Machine-learning estimates for known or invented materials (not simulated directly)

We ran ML-r2SCAN on Nb$_{3}$Al$_{5}$Fe$_{13}$Cu (P$\bar{6}$) and found that its E$_{form}$ is -0.10 eV atom⁻¹.